1. NiPdTe (Pnma): ML-r²SCAN+rVV10 bulk modulus B 136 GPa
2. Fe2CoIrC (Pmma): ML-DFT-r2SCAN bulk modulus B 228 GPa
3. Ti10SnSi5 (I4/mmm): ML-DFT-r2SCAN bulk modulus B 141 GPa
4. dirubidium chromate (P1): ML-r²SCAN+U bulk modulus B 25.7 GPa
5. MgSc2Zr4O12 (P-1): ML-DFT-r2SCAN bulk modulus B 178 GPa
6. La2Cu4AgGa3 (P-4m2): ML-r²SCAN+rVV10 bulk modulus B 94 GPa
7. ZrTa2Se6 (C2/m): ML-r²SCAN+D4 bulk modulus B 36.0 GPa
8. Al2TeO5 (P-1): ML-DFT-r2SCAN bulk modulus B 94 GPa
9. PrBe2Ga6Sn2N11 (Pm): ML-DFT-r2SCAN bulk modulus B 170 GPa
10. Ca16Ni15IrO48 (Cm): ML-r²SCAN+U bulk modulus B 122 GPa
11. Ba2MgO3 (P4_2/mmc): ML-DFT-r2SCAN bulk modulus B 81 GPa
12. Mn9Ga4Al3 (P4/mmm): ML-DFT-r2SCAN bulk modulus B 87 GPa
13. C6H8AgClN2 (P-1): ML-r²SCAN+rVV10 bulk modulus B 16.3 GPa
14. YLi3P2S8 (P1): ML-DFT-r2SCAN bulk modulus B 25.4 GPa
15. La3Fe2In2Si4 (Immm): ML-DFT-r2SCAN bulk modulus B 79 GPa
16. Ca4LaMg3CuSi4 (P3m1): ML-DFT-r2SCAN bulk modulus B 50.8 GPa